Rough figures, taken from calculations and perturbed at random.

In the case of B replacing Ga or In at the interface of In0.5Ga0.5As grown on InP(001) (1.43×10¹⁴ per cm²), the E(solute at interface) − E(solute in bulk In0.5Ga0.5As) from approximate r2SCAN is -0.12 eV.
The dopant segregation energy (interface minus Ge bulk) for Ge on (001)-oriented Si0.25Ge0.75 with C occupying Ge or Si lattice sites at the interface (1.59×10¹⁴ per cm²) (remark: the alloy is an ordered stand-in), according to approximate HSE06, is -0.13 eV.
If approximate HSE06 is used for the In0.5Al0.5As/In0.5Ga0.5As(001) heterostructure with an interfacial As atom replaced by N (1.44×10¹⁴ per cm²), the resulting E(solute at interface) − E(solute in bulk In0.5Al0.5As) is about 0.0 eV.
System: Ge on (001)-oriented Si0.25Ge0.75 with Te occupying Ge or Si lattice sites at the interface (1.59×10¹⁴ per cm²) (remark: the alloy is an ordered stand-in); functional: approximate r2SCAN; E(solute at interface) − E(solute in bulk Si0.25Ge0.75): -0.1 eV.
Estimated dopant segregation energy (interface minus Ge bulk) for the GaAs/Ge(001) heterojunction with Se replacing an interfacial Ge atom (1.55×10¹⁴ per cm²) (approximate r2SCAN): -0.34 eV.
According to approximate HSE06, the E(solute at interface) − E(solute in bulk Al0.25Ga0.75As) for Mn replacing Al or Ga at the interface of Al0.25Ga0.75As grown on GaAs(001) (1.56×10¹⁴ per cm²) equals -0.06 eV.
The value we adopt for the approximate HSE06 dopant segregation energy (interface minus Si bulk) of Al_Ge or Al_Si at the Ge/Si(001) interface (1.69×10¹⁴ per cm²) is about -0.70 eV.
Evaluating the dopant segregation energy (interface minus Si bulk) for Be in place of Si at the interface of GaP on Si(001) (1.69×10¹⁴ per cm²) with approximate HSE06 gives -1.3 eV.
Turning to the GaP/Si(001) heterojunction with Sb replacing an interfacial Si atom (1.69×10¹⁴ per cm²), the approximate r2SCAN dopant segregation energy (interface minus Si bulk) amounts to about 0.1 eV.
The approximate r2SCAN prediction for the E(solute at interface) − E(solute in bulk Si0.5Ge0.5) of Sn in place of Ge or Si at the interface of Si0.5Ge0.5 on Si(111) (1.95×10¹⁴ per cm²) (remark: the alloy is an ordered stand-in) is -0.04 eV.
Result for B in place of Ga at the interface of InAs on GaSb(001) (1.33×10¹⁴ per cm²), approximate r2SCAN level, E(solute at interface) − E(solute in bulk GaSb): 0.0 eV.
